Estimated by a model fitted to DFT

| formula | functional | remark | work per unit area to separate the interface into two free surfaces [J/m^2] |
|---|---|---|---|
| Im-3m Cr(100) on I-4 InPS4(100) | ML-predicted r2SCAN+rVV10 | this method failed a lab check: work of separation | 2.16 |
| P63/mmc Mg(0001) on R-3c Ni3C(10-14) | ML-predicted r2SCAN+rVV10 | - | 2.79 |
| Fm-3m Pd(111) on P-6m2 WC(10-10) | ML-predicted r2SCAN+rVV10 | - | 4.35 |
| orthorhombic Co$_2$Si (001)/trigonal PtSe$_2$ (0001) interface | ML-predicted r2SCAN+rVV10 | - | 1.34 |